Machine-learning estimates for known or invented materials (not calculations).

orthorhombic CaTiO3(001)/hexagonal BaNiO3(11-20) by ML-r²SCAN+rVV10 with HSE06 band edges => valence offset (film less substrate) 0.30 eV
NaWO6As (space group #2) by ML-HSE06 hybrid DFT => estimated band gap 4.62 eV